Machine-learned estimates follow: all values approximate what the named method would give, and none is a calculation or measurement. Some random noise has been added.

For the dopant-decorated vacancy Zn2V in germanium with an extra Fe atom between lattice sites attached, we find the surrogate HSE06 interstitial trapping energy (energy before capture minus energy after, neutral charge states throughout) to be 2.2 eV.
Estimated pair binding energy for the 1NN complex of C substituting for Sb with Bi occupying one Sb site in zinc-blende GaSb (remark: all defects neutral) (surrogate HSE06): -0.1 eV.
Going by surrogate r2SCAN, the dopant segregation energy for a single Bi atom replacing Si at an interface site in the amorphous Hf0.6Mg0.4O1.6/Si(001) stack (remark: an idealized interface; a learned potential made the glass) should be about -0.7 eV.
The surrogate HSE06 prediction for the pair binding energy (energy of the isolated neutral defects minus that of the neutral pair) of an interstitial Ni atom in the first coordination shell of interstitial Mo in silicon is 1.19 eV.
For the Bi-on-Si substitution at the PdH (relaxed from COD 1539199)/Si(111) interface (remark: an idealized interface), the surrogate r2SCAN dopant segregation energy (positive if the dopant prefers the semiconductor interior to every interface site) is -1.1 eV.
The surrogate r2SCAN value of the segregation energy (final minus initial energy as the dopant leaves the semiconductor interior for the best interface site) for a substitutional As atom at the plane of contact between W and Si(001) (remark: an idealized interface) is -0.74 eV.
Note that the surrogate r2SCAN best-site segregation energy for substitutional N at the interface of amorphous Sc0.8Y0.2O1.5 on Si(001) (remark: an idealized interface; a learned potential made the glass) is -1.3 eV.
Note that the surrogate r2SCAN+rVV10 impurity-modified work of separation for the Nb(110)/TiO2-ended cubic perovskite-type BaTiO3(001) interface with a sheet density of 1.3e15 S atoms per cm² (remark: this method failed a lab check: a work of adhesion's change between two substrates) is 0.5 J/m2.
For the Si-on-Ge substitution and a substitutional Mo atom in adjacent positions in the Ge lattice (remark: all defects neutral), the surrogate HSE06 pairwise binding energy is about 0.43 eV.
In the case of one Zr atom in an interstitial position at an interface site in the Yb3Si5/Ge(001) stack (remark: an idealized interface), the segregation energy (negative when the best interface site is more stable than a site inside the semiconductor) from surrogate r2SCAN is -1.4 eV.
For Si containing an interstitial Zn atom attached to a single S3V defect, the capture energy (drop in energy on adding one neutral interstitial to the neutral cluster) at the surrogate HSE06 level of theory is 2.69 eV.
The surrogate r2SCAN data give the segregation energy (dopant energy at the best interface site minus that inside the semiconductor) for As on the Si sublattice at the plane of contact between Cr (bcc) and SiGe(110) (remark: an idealized interface) as about -0.9 eV.
Based on surrogate r2SCAN+rVV10, the interfacial work of separation (both surfaces relaxed, impurity retained by the one that binds it more strongly) for Pt3Sn(111) in contact with O-ended delafossite-type PdCoO2(0001) across an interface containing O at 2/3 monolayer coverage (remark: this method has passed no lab check, and failed one on pairs that react) is estimated at 1.4 J/m2.
For the pair dissociation energy (energy needed to split the neutral pair into isolated neutral defects) for Bi substituting for S immediately neighbouring the N-on-S substitution in zinc-blende ZnS, the surrogate HSE06 value is 1.48 eV.
With surrogate HSE06, the pair binding strength (energy by which the neutral pair lies below its separate neutral constituents) for the 1NN complex of a vacancy left by a missing O atom with substitutional Na on the Ge site in quartz-type GeO2 is 4.8 eV.
The interstitial-to-cluster binding energy obtained with surrogate HSE06 for the N_i defect added to a vacancy with one Se on neighbouring lattice sites in Si (remark: all defects neutral) is 4.1 eV.
The predicted work of adhesion (energy per area to part the interface into relaxed surfaces, leaving the impurity where the energy is lower) for the Bi(0001)/wurtzite-type AlN(10-10) interface with 2.8e14 atoms/cm² of N (remark: this method failed its lab check), using surrogate r2SCAN+rVV10, is 0.96 J/m2.
